Within ML-DFT (r2SCAN), a neutral beryllium vacancy in BeCoSi (P4/nmm, no. 129) (μ_Be at the Be-rich limit) is found to have a formation energy of 0.56 eV.